# Approximate values from a learned model for real and hypothetical materials

1. Hf6CaBr11 (P-1), (100) surface: ML-r2SCAN+rVV10 ionization potential (IP) 4.08 eV
2. interface between ScPd3 and silicon (001): ML-r2SCAN with HSE06 band edges (remark: this method failed a lab check) n-type SBH 0.47 eV
3. Al0.1875Ga0.8125As/In0.25Ga0.75P on GaP(110): ML-HSE06+SOC (remark: this method failed a lab check) ΔEc (second layer relative to the first layer) 0.08 eV
4. Hf3WC4 (Pm-3m): ML-r²SCAN bare plasma frequency ωpl 4.99 eV